Estimated by a model fitted to DFT

Crystal & Method & Remark & Work of separation W_sep [J m⁻²] \\
\hline
Mo2C(101) (Pbcn) on Pt6Si5(001) (P21/m) & surrogate r2SCAN+rVV10 & - & 4 \\
Pnma CoB(001) on Cmcm Ta3N5(001) & surrogate r2SCAN+rVV10 & this method failed a lab check: work of separation & 2.7 \\
Th(100) (Fm-3m) on HfW2(100) (Fd-3m) & surrogate r2SCAN+rVV10 & - & 3.7 \\
Ti3O(0001) (P-31c) on Hf3AlN(010) (Cmcm) & surrogate r2SCAN+rVV10 & - & 4 \\
Ti3InN(100) (Pm-3m) on Ti2C(110) (Fd-3m) & surrogate r2SCAN+rVV10 & - & 3.9 \\
Bi3Se4(0001) (R-3m) on BaCu2O2(100) (I41/amd) & surrogate r2SCAN+rVV10 & this method failed a lab check: work of separation & 0.6 \\
LuIr2(111) (Fd-3m) on NbB(001) (Cmcm) & surrogate r2SCAN+rVV10 & - & 5.2 \\
Fm-3m HfC(100) on R-3 BaSnF6(01-12) & surrogate r2SCAN+rVV10 & this method failed a lab check: work of separation & 1.1 \\